Estimated by a model fitted to DFT

When RbGeI₃ (100) covered by Li₃TaO₄ (001) is calculated with ML-estimated r2SCAN+rVV10, the interfacial work of separation is 0.4 J/m².

When BaZnO₂ (01-12) covered by SrMg (100) is calculated with ML-estimated r2SCAN+rVV10 (remark: this method failed a lab check: work of separation), the interfacial work of separation is 1.2 J/m².

We ran ML-estimated r2SCAN+rVV10 on InP (110) covered by NbO (100) (remark: this method failed a lab check: work of separation) and found that its interfacial work of separation is 2.5 J/m².

When the Mg (0001)/Ga-terminated 211 MAX-type Ti₂GaC (0001) interface is calculated with ML-estimated r2SCAN+rVV10 (remark: this method has passed no lab check, and failed one on pairs that react), the interfacial work of separation is 1.8 J/m².

We ran ML-estimated r2SCAN+rVV10 on P-6m2 WC(11-20) on Fd-3m SrPd2(100) and found that its interfacial work of separation is 2.9 J/m².

When the Li (110)/α-MoB-type MoB (112) interface is calculated with ML-estimated r2SCAN+rVV10 (remark: this method has passed no lab check, and failed one on pairs that react), the interfacial work of separation is 2.4 J/m².

When CuMnAs (100) covered by Nb (110) is calculated with ML-estimated r2SCAN+rVV10, the interfacial work of separation is 3.3 J/m².

When Zr₅Ge₃ (10-10) covered by Ir₂P (100) is calculated with ML-estimated r2SCAN+rVV10, the interfacial work of separation is 5.4 J/m².

We ran ML-estimated r2SCAN+rVV10 on GaAs (100) covered by PrCd (110) (remark: this method failed a lab check: work of separation) and found that its interfacial work of separation is 2 J/m².

When TiB₂ (10-11) covered by YMg (100) is calculated with ML-estimated r2SCAN+rVV10, the interfacial work of separation is 2.8 J/m².

When In₂Ge₂O₇ (010) covered by ZnTiO₃ (0001) is calculated with ML-estimated r2SCAN+rVV10, the interfacial work of separation is 1.8 J/m².

We ran ML-estimated r2SCAN+rVV10 on Si (110) covered by ZrW₂ (110) (remark: this method failed a lab check: work of separation) and found that its interfacial work of separation is 4.7 J/m².

We ran ML-estimated r2SCAN+rVV10 on Sc(0001) on GaPO4(01−12) (berlinite structure) (remark: this method failed a lab check: a work of adhesion's change between two substrates) and found that its interfacial work of separation is 2.9 J/m².

When TaN (10-11) [P-62m] covered by TiSi₂ (010) [Cmcm] is calculated with ML-estimated r2SCAN+rVV10, the interfacial work of separation is 3.1 J/m².

When Nb (110) covered by RhTe (10-10) is calculated with ML-estimated r2SCAN+rVV10, the interfacial work of separation is 3 J/m².

When the Ce (001)/ζ-Fe2N-type Mo₂C (111) interface is calculated with ML-estimated r2SCAN+rVV10 (remark: this method has passed no lab check, and failed one on pairs that react), the interfacial work of separation is 3.7 J/m².

When YGe (111) covered by TiSi₂ (111) [Fddd] is calculated with ML-estimated r2SCAN+rVV10, the interfacial work of separation is 2 J/m².

When YbIn (111) covered by Pd (111) is calculated with ML-estimated r2SCAN+rVV10, the interfacial work of separation is 3.6 J/m².

When the Al₃Sc (111)/rock salt-type SrO (110) interface is calculated with ML-estimated r2SCAN+rVV10 (remark: this method failed a lab check: a work of adhesion's change between two substrates), the interfacial work of separation is 1.7 J/m².

When ZnO (0001)B covered by DyH₂ (111) is calculated with ML-estimated r2SCAN+rVV10 (remark: this method failed a lab check: work of separation), the interfacial work of separation is 2.6 J/m².

When SmSF (001) covered by bcc W (111) is calculated with ML-estimated r2SCAN+rVV10 (remark: this method failed a lab check: work of separation), the interfacial work of separation is 2.1 J/m².

We ran ML-estimated r2SCAN+rVV10 on the K (110)/anti-anatase-type Mo₂N (100) interface (remark: this method has passed no lab check, and failed one on pairs that react) and found that its interfacial work of separation is 0.9 J/m².

We ran ML-estimated r2SCAN+rVV10 on the Al₃Sc (111)/scheelite-type CaMoO₄ (001) interface (remark: this method failed a lab check: a work of adhesion's change between two substrates) and found that its interfacial work of separation is 0.9 J/m².

We ran ML-estimated r2SCAN+rVV10 on Fm-3m Ag(110) on P63/mmc Ta3AlC2(0001) and found that its interfacial work of separation is 3 J/m².

We ran ML-estimated r2SCAN+rVV10 on Im-3m K(110) on P4mm PbTiO3(100) (remark: this method failed a lab check: work of separation) and found that its interfacial work of separation is 0.9 J/m².

We ran ML-estimated r2SCAN+rVV10 on Tc (10-10) covered by B₁₃C₂ (01-15) and found that its interfacial work of separation is 4.8 J/m².

We ran ML-estimated r2SCAN+rVV10 on Th (100) covered by AlB₂ (0001) and found that its interfacial work of separation is 3.8 J/m².

When V₂MoO₈ (010) covered by cubic GeTe (111) is calculated with ML-estimated r2SCAN+rVV10, the interfacial work of separation is 1.3 J/m².

We ran ML-estimated r2SCAN+rVV10 on TmAu (100) covered by IrSi (011) and found that its interfacial work of separation is 3.7 J/m².

When BiAlO₃ (11-20) covered by CuGaS₂ (110) is calculated with ML-estimated r2SCAN+rVV10, the interfacial work of separation is 1.3 J/m².

We ran ML-estimated r2SCAN+rVV10 on Pnma CoB(210) on F-43m AlAs(100) (remark: this method failed a lab check: work of separation) and found that its interfacial work of separation is 2.1 J/m².

When Mg (0001) covered by Y₅Si₃ (0001) is calculated with ML-estimated r2SCAN+rVV10, the interfacial work of separation is 1.5 J/m².